# ML estimates

Q: What does ML-r2SCAN+rVV10 give for the trigonal HfS2 (0001)/monoclinic Y2SiO5 (10-1) interface (remark: this method failed a lab check)?
A: The work of separation is 0.4 J/m².

Q: What does ML-r2SCAN meta-GGA give for Au6NiHf (space group R-3m)?
A: The formation energy is -0.2 eV/atom.

Q: What does ML-r2SCAN+rVV10 give for C32H26Mn2Cl4O10 (space group P-1)?
A: The hole mass is 25 m_e.

Q: What does ML-r2SCAN+rVV10 give for non-crystalline Hf0.65Sc0.21Si0.14O0.758N0.758 (remark: a learned potential made the glass)?
A: The formation energy is -2.6 eV/atom.

Q: What does ML-r2SCAN+rVV10 give for AsGdMoO6 (space group P-6m2)?
A: The predicted band gap is 2.2 eV.

Q: What does ML-r2SCAN+rVV10 give for Ce (111) deposited on YVO4 (110) (zircon type) (remark: this method failed a lab check)?
A: The work of separation is 1.8 J/m².

Task: estimate the ML-r2SCAN meta-GGA result for a neutral La vacancy (V_{La}) in Sc4HfLa5 intermetallic (space group C2/m) (lanthanum chemical potential at its upper limit).
Answer: formation energy 1.6 eV

Q: What does ML-r2SCAN+rVV10 give for Fd-3m TiW(100) [bcc (100)] on Fd-3m Si(100) (remark: this method failed a lab check)?
A: The work of separation is 4.0 J/m².

Task: estimate the ML-r2SCAN meta-GGA result for Au9In2Pd6Pt18Sn (space group I-4c2).
Answer: bulk modulus 207 GPa

Q: What does an ML model of a dielectric-dependent hybrid with spin–orbit coupling give for the junction between YAl0.25In0.75O3 and NaSbO3, (001) orientation, at the in-plane lattice constant of KTaO3 (remark: this method failed a lab check)?
A: The electron barrier from the first layer into the second is -3.0 eV.

Task: estimate the ML-r2SCAN meta-GGA result for Ag21Cu8Fe32La16Tl3 (space group Cm).
Answer: plasma frequency 2.0 eV

Task: estimate the ML-r2SCAN on a learned potential's paths result for Sr vacancy hopping in ordered Ba0.5Sr1.5CeO4 (space group Cmce) (ion charge: 2, path: the easiest).
Answer: migration barrier 1.3 eV